Formula & Symmetry & Case & Theory & Result \\
\hline
AlCa2Ge2KO16W2 & C2/c & temp. 300 K & ML-DFT-r2SCAN & lattice thermal diffusivity 0.71 mm²/s \\
NaCsTiF6 (sodium cesium titanium fluoride) & P312 & - & ML-DFT-r2SCAN & energy separation between the two lowest conduction bands 0.01 eV \\